1. HfZrNdGe [#99]: ML-DFT (r2SCAN) single-crystal elastic constant C13 58 GPa
2. As2Ba2S5 [C2]: ML-r2SCAN+rVV10 single-crystal elastic constant C13 20 GPa
3. La2Al2ZnInGa4 [#11]: ML-DFT (r2SCAN) single-crystal elastic constant C13 47 GPa
4. BaRuP [#129]: ML-r2SCAN+rVV10 single-crystal elastic constant C13 14 GPa
5. Ba2Sr5Sb3Te2 [I4/mmm]: ML-r2SCAN+rVV10 single-crystal elastic constant C13 13 GPa
6. Sr8NiAu2 [#12]: ML-DFT (r2SCAN) single-crystal elastic constant C13 14 GPa
7. La4AuIn [#124]: ML-DFT (r2SCAN) single-crystal elastic constant C13 33 GPa
8. Hf2W4Al3C3 [#15]: ML-DFT (r2SCAN) single-crystal elastic constant C13 139 GPa